Neural-network predictions for known or invented materials (not first-principles results)

We ran ML-r2SCAN on Al and Fe on each other's sites in Fe2AlB2 [Cmmm] (charge: 0) and found that its energy to exchange two nearby atoms is 2.1 eV.
When a single Mn ↔ Mo site swap in manganese molybdenum sulfide MnMo3S3 [C2/m, monoclinic] (charge: 0) is calculated with ML-r2SCAN+rVV10, the energy to exchange two nearby atoms is 1.6 eV.
When a single Fe ↔ V site swap in V-Fe-Al compound VFe3Al4 [I4/mmm, tetragonal] (charge: 0) is calculated with ML-r2SCAN, the energy to exchange two nearby atoms is 0.1 eV.
We ran ML-r2SCAN on a single S ↔ Mg site swap in S3Mg2 [Pnma, orthorhombic] (charge: 0) and found that its energy to exchange two nearby atoms is 4.1 eV.
We ran ML-r2SCAN on a single Rh ↔ Y site swap in yttrium ruthenium rhodium silicide YRuRhSi2 [I-4m2, tetragonal] (charge: 0) and found that its energy to exchange two nearby atoms is 5.4 eV.
When a single Ni ↔ Bi site swap in Zr-Ni-Bi compound ZrNi4Bi [F-43m, cubic] (charge: 0) is calculated with ML-r2SCAN, the energy to exchange two nearby atoms is 1.2 eV.
We ran ML-r2SCAN+U on a single Ru ↔ V site swap in ruthenium magnesium vanadium oxide Ru3MgV2O8 [R-3m, rhombohedral] (charge: 0) and found that its energy to exchange two nearby atoms is 0.7 eV.
We ran ML-r2SCAN+rVV10 on a single N ↔ O site swap in C14H13N5OLa [P-1, triclinic] (charge: 0) and found that its energy to exchange two nearby atoms is 1.9 eV.
When a single La ↔ Si site swap in lanthanum silicide La5Si3 [I4/mcm, tetragonal] (charge: 0) is calculated with ML-r2SCAN, the energy to exchange two nearby atoms is 2.7 eV.
When a single Mg ↔ Zn site swap in ordered Mg0.4Zn0.6 [P63/mmc, hexagonal] (charge: 0) is calculated with ML-r2SCAN, the energy to exchange two nearby atoms is 0.7 eV.
When a single Al ↔ In site swap in cadmium indium aluminum sulfide CdInAlS4 [I-4, tetragonal] (charge: 0) is calculated with ML-r2SCAN+rVV10, the energy to exchange two nearby atoms is 0.1 eV.
When a single Al ↔ Pt site swap in Pt-Al compound PtAl [Pm-3m, cubic] (charge: 0) is calculated with ML-r2SCAN, the energy to exchange two nearby atoms is 2.3 eV.
We ran ML-r2SCAN+rVV10 on a single S ↔ Ge site swap in GeS2 [P-3m1, trigonal] (charge: 0) and found that its energy to exchange two nearby atoms is 3.4 eV.
When K and Cu on each other's sites in KCuPO4 [Cmce] (charge: 0) is calculated with ML-r2SCAN+U, the energy to exchange two nearby atoms is 2.7 eV.
When a single Ti ↔ N site swap in Ti4ON3 [Pm-3m, cubic] (charge: 0) is calculated with ML-r2SCAN, the energy to exchange two nearby atoms is 10.3 eV.
We ran ML-r2SCAN+rVV10 on Gd and Pb on each other's sites in PbGd2Se4 [P2/m] (charge: 0) and found that its energy to exchange two nearby atoms is 0.1 eV.